| compound | method | remark | result |
|---|---|---|---|
| amorphous Te33As32Ge31Se4 | ML-r2SCAN+D3 | a learned potential made the glass | predicted gap without tail states 1.06 eV |
| amorphous Si0.87Al0.07Y0.06O1.61N0.22 | ML-HSE06 | a learned potential made the glass | predicted gap with tail states 5.08 eV |